Estimated by a model fitted to DFT

monoclinic HfO2 in P21/c, N on O's site next to a vacancy of Hf | ML-predicted HSE06 hybrid DFT (remark: shallow levels aren't counted) | transition level above valence band (+1/-2) 2.68 eV
Al1 N1, pair made of a Na atom occupying an Al lattice site and a Zn atom occupying an Al lattice site | ML-HSE06 hybrid DFT (remark: shallow levels aren't counted) | transition level above valence band (+1/0) 0.39 eV